Values estimated by a neural network.

[ML-HSE06 + spin-orbit coupling] junction between InAs and AlPSb (Sb content 50%), (001) orientation, at the in-plane lattice constant of InP (remark: this method failed a lab check): conduction-band edge of AlP0.5Sb0.5 above that of InAs = 0.81 eV